Ba5Sr4Al2O12 (space group Pna21) by ML-DFT (r2SCAN) → static dielectric constant 18
WSb2F (space group No. 129) by ML-r2SCAN+rVV10 → plasma energy 4.3 eV
Sc2AlCrO6 (scandium aluminum chromium oxide) (space group No. 11) by ML-r2SCAN+U → estimated E_gap 3.1 eV
NaNb3W2O14 (sodium niobium tungsten oxide) (space group No. 155), (0001) surface by ML-DFT (r2SCAN) → VBM depth below vacuum 8.2 eV
BaZn5N4 (barium zinc nitride) (space group No. 82), V_N^0 center, N-rich by ML-DFT (r2SCAN) → ΔEf 0.9 eV
Mg5Ga2/Ge(110) Schottky contact by ML-r2SCAN with HSE06 band edges (remark: this method failed a lab check) → Schottky barrier height for electrons 0.6 eV
BaO (space group Im-3), C on O's site by ML-r2SCAN with HSE06 band edges (remark: further charges may be stable) → E(1+/0) - E_VBM 2.1 eV
junction between NaTaO3 and KNbO3 on KTa0.75Sb0.25O3(001) by an ML model of a dielectric-dependent hybrid + SOC (remark: this method failed a lab check) → conduction band lineup (KNbO3 measured from NaTaO3) -1.0 eV
Mg3GeSe4 (space group Pm), interstitial Te, in the growth that favours it most by ML-r2SCAN+rVV10 with HSE06 band edges (remark: further charges may be stable) → formation energy ΔEf with the Fermi level at the center of the bandgap 2.2 eV
Zn4Zr8O17(BO3)2 (space group No. 1) by ML-DFT (r2SCAN) → B0 172 GPa
CrSe3 (chromium selenide) (space group No. 14) by ML-r2SCAN+rVV10 → mh* 1.9 m₀
K2NaCuHgMoF11 (space group P-1), (010) surface by ML-r2SCAN+U → surface energy σ 0.2 J m⁻²
Sc2ZrN2 (scandium zirconium nitride) (space group No. 164), (10-13) surface by ML-r2SCAN+rVV10 → work function 2.9 eV
CoSn on amorphous HfO2 by ML-DFT (r2SCAN) (remark: a learned potential made the glass; this method failed a lab check) → effective metal work function 4.4 eV
Ni2Pt3O8 (nickel platinum oxide) (space group No. 166) by ML-r2SCAN+U → ΔHf -0.8 eV per atom
InGaO3(0001) [P6_3/mmc] with a 4H SiC(11-20) overlayer by ML-r2SCAN+rVV10 (remark: this method failed a lab check) → separation work 2.6 J m⁻²
amorphous Sc70Ti19P11 oxide by ML-DFT (r2SCAN) (remark: a learned potential made the glass) → static dielectric constant 19
Ca2Mg3Si2Ni4Ru (space group No. 7) by ML-r2SCAN, quasi-harmonic to first order → r2SCAN-calculated average linear thermal expansivity at room temperature 13 ppm/°C
copper(I) tetracyanoborate (211) surface (space group No. 215) by ML-DFT (r2SCAN) → surface energy σ 0.3 J m⁻²
Sc3Ti3N5 (scandium titanium nitride) (space group No. 8), V_N^0 center, N-rich by ML-DFT (r2SCAN) → ΔEf 4.1 eV
cupric ferrite (space group No. 227), interchange of one Cu atom and one Fe atom, charge: 0 by ML-r2SCAN+U → close anti-site pair energy 0.3 eV
Ca-Ti-Ir compound CaTiIr (space group No. 129) by ML-DFT (r2SCAN) → estimated E_gap 0.0 eV
amorphous Mg48Si40Sc12 oxide by ML-DFT (r2SCAN) (remark: a learned potential made the glass) → estimated Eg (with band tails) 4.3 eV
single-layer GaTe in contact with ZrN(100) by ML-r2SCAN+rVV10 → ideal work of separation (unrelaxed) 1.0 J m⁻²